Formula	Symmetry	Functional	Remark	Result
amorphous Y2O3-SiO2-TiO2-La2O3 (molar ratio 36.2:35.5:22.7:5.7)	-	ML-r²SCAN	a learned potential made the glass	energy of formation -3.47 eV per atom
CdZnTe2 (001)/YGe interface	-	ML-r²SCAN	-	interfacial energy σ -0.31 J m⁻²
Ca2Ta4WO15	C2/c	ML-r²SCAN	-	shear modulus G 59 GPa
amorphous Sn43Zn37Ga20 oxide	-	ML-r²SCAN+rVV10	a learned potential made the glass	formation energy E_f -1.75 eV per atom